Surrogate-model predictions

[ML-HSE06 hybrid DFT] 4H-SiC, N_Si-B_Si pair (remark: shallow levels aren't counted): ε(0/-1) − E_v = 2.42 eV
[estimated HSE06 hybrid DFT] θ-Al2O3 (C2/m), Sn on Al's site next to a vacancy of Al: pair binding energy for Sn_Al^-1 + V_Al^-3 → (Sn_Al–V_Al)^-4 (positive if bound) = -0.62 eV
[ML-HSE06 hybrid DFT] monoclinic HfO2 (#14), P_Hf-Ag_Hf pair (remark: shallow levels aren't counted): ε(+2/+1) − E_v = 0.27 eV